Machine-learning estimates, not calculations

formula, symmetry, system, method, remark, result
cubic Y2O3, Ia-3, N on O's site next to Ti on Y's site, surrogate HSE06, -, pair binding energy for N_O^{3+} + Ti_Y^{1+} → (N_O-Ti_Y)^{4+} (positive = bound) 0.52 eV
ceria (CeO2), Fm-3m, antimony substitutional on cerium complexed with a hafnium substitutional on cerium, estimated HSE06, shallow levels aren't counted, transition level ε(1+/1-) measured from the VBM 2.9 eV
diamond cubic Si, Fd-3m, Pd on Si's site next to a vacancy of Si, ML-HSE06, -, pair binding energy for Pd_Si^{1-} + V_Si^{1-} → (Pd_Si-V_Si)^{2-} (positive = bound) 3.11 eV
monoclinic ordered Hf0.5Zr0.5O2, Pc, "magnesium substitutional on hafnium complexed with hafnium on the zirconium site, an ordered alloy", surrogate HSE06, -, pair binding energy for Hf_Zr^{0} + Mg_Hf^{1+} → (Hf_Zr-Mg_Hf)^{1+} (positive = bound) 0.24 eV
monoclinic zirconia, P21/c, copper interstitial complexed with a barium substitutional on zirconium, ML-estimated HSE06, -, pair binding energy for E_F at midgap (positive = bound) 0.79 eV
zinc-blende ZnTe, F-43m, "interstitial aluminum diffusion, 3+ charge state", estimated r2SCAN, -, migration barrier 1.11 eV
α-Al2O3, R-3c, Be on Al's site next to Nb on Al's site, ML-estimated HSE06, shallow levels aren't counted, transition level ε(3+/2+) measured from the VBM 0.17 eV
wurtzite beryllium oxide, -, lithium substitutional on beryllium complexed with a barium substitutional on beryllium, ML-predicted HSE06, -, pair binding energy for Ba_Be^{1+} + Li_Be^{1-} → (Ba_Be-Li_Be)^{0} (positive = bound) 1.06 eV
monoclinic hafnium oxide, -, tungsten substitutional on hafnium complexed with a rhenium substitutional on hafnium, ML-HSE06, shallow levels aren't counted, acceptor ionization energy (0/1-) 4.64 eV
cubic calcium fluoride, -, yttrium substitutional on calcium complexed with a boron substitutional on calcium, surrogate HSE06, -, pair binding energy for neutral pair from neutral constituents (positive = bound) 2.18 eV
tetragonal tin monoxide, P4/nmm, "diffusion of oxygen-site arsenic via oxygen vacancies, 1- charge state", estimated r2SCAN, -, migration barrier 2.16 eV
zinc-blende ZnS, F-43m, Ga on Zn's site next to W on Zn's site, ML-HSE06, -, pair binding energy for Ga_Zn^{1+} + W_Zn^{1+} → (Ga_Zn-W_Zn)^{2+} (positive = bound) -0.27 eV